Surrogate-model predictions

- cubic Rh (100) grown on cubic InP (100): estimated r2SCAN+rVV10 (remark: this method failed a lab check: work of separation) ideal work of separation (W_sep) 3.71 J/m2
- I41/amd YSi2(101) on Cmcm NiB(110): estimated r2SCAN+rVV10 ideal work of separation (W_sep) 2.81 J/m2
- Au(001) on LaGaO3(120) (orthorhombic perovskite structure): estimated r2SCAN+rVV10 (remark: this method failed a lab check: a work of adhesion's change between two substrates) separation work 0.89 J/m2
- Im-3m Mo(100) on Pmmn Ag3Sn(100): estimated r2SCAN+rVV10 ideal work of separation (W_sep) 2.96 J/m2
- cubic HfN (100) grown on orthorhombic Nb3B4 (101): estimated r2SCAN+rVV10 ideal work of separation (W_sep) 3.36 J/m2
- P63/mmc Re(0001) on P63/mmc Ti3Al(10-10): estimated r2SCAN+rVV10 ideal work of separation (W_sep) 5.38 J/m2
- cubic ScSb (100) grown on trigonal MgAl2C2 (0001): estimated r2SCAN+rVV10 (remark: this method failed a lab check: work of separation) ideal work of separation (W_sep) 1.02 J/m2
- Re (0001)/TaN (001) (rock salt structure): estimated r2SCAN+rVV10 (remark: this method has passed no lab check, and failed one on pairs that react) separation work 3.84 J/m2
- TiSi2 (111) (Fddd) grown on cubic TmAu (100): estimated r2SCAN+rVV10 ideal work of separation (W_sep) 2.9 J/m2
- monoclinic CoGe (100) grown on rhombohedral InBO3 (10-14): estimated r2SCAN+rVV10 (remark: this method failed a lab check: work of separation) ideal work of separation (W_sep) 0.92 J/m2
- tetragonal CaO2 (001) grown on trigonal BaMg2Sb2 (10-11): estimated r2SCAN+rVV10 ideal work of separation (W_sep) 0.61 J/m2
- C2/m Nb2Se(001) on Fm-3m Th(110): estimated r2SCAN+rVV10 ideal work of separation (W_sep) 1.81 J/m2
- cubic Fe3Si (110) grown on cubic Pd3Sn (110): estimated r2SCAN+rVV10 ideal work of separation (W_sep) 3.62 J/m2
- tetragonal Bi2O2Se (112) grown on tetragonal BaTiO3 (100): estimated r2SCAN+rVV10 ideal work of separation (W_sep) 0.77 J/m2
- hexagonal CuS (0001) grown on cubic KF (100): estimated r2SCAN+rVV10 (remark: this method failed a lab check: work of separation) ideal work of separation (W_sep) 0.41 J/m2
- cubic YNi2 (100) grown on cubic Co2FeSi (111): estimated r2SCAN+rVV10 ideal work of separation (W_sep) 4.22 J/m2